Estimates for ideal, clean interfaces

| Compound | Functional | Interfacial work of separation [J m-2] |
|---|---|---|
| Fd-3m LaPt2(110) on Cmcm TiSi2(021) | ML-r²SCAN+rVV10 | 3.2 |
| Fddd TiGe2(010) on Cmcm HfSi2(010) | ML-r²SCAN+rVV10 | 2.9 |
| cubic Au(111)/cubic LaH₂(111) junction | ML-r²SCAN+rVV10 | 2.3 |
| cubic Fe(110)/cubic FeNi₃(100) junction | ML-r²SCAN+rVV10 | 5.1 |